{"formula": "Sr2Sc6HO4", "sg": "C2/m", "xc": "ML-r2SCAN meta-GGA", "elastic stiffness C33 [GPa]": 129}
{"formula": "IrPdAs", "sg": "Pnma", "xc": "ML-r2SCAN meta-GGA", "elastic stiffness C33 [GPa]": 266}